InI3 in P-43m was studied in ML-r2SCAN shifted to the HSE06 gap, where its ideal solar cell efficiency for a 0.5 μm thick absorber with direct absorption only equals 10 %. Within ML-r2SCAN+rVV10 shifted to the HSE06 gap, P6H6CdCl2N4 in P21/c is found to have an ideal solar cell efficiency for a 0.5 μm thick absorber with direct absorption only of 0 %. Within ML-r2SCAN+rVV10 shifted to the HSE06 gap, InAs3P24O11 in P42/m is found to have an ideal solar cell efficiency for a 0.5 μm thick absorber with direct absorption only of 5 %. Within ML-r2SCAN+rVV10 shifted to the HSE06 gap, ZrY2Cs2O6 in C2/m is found to have an ideal solar cell efficiency for a 0.5 μm thick absorber with direct absorption only of 0 %.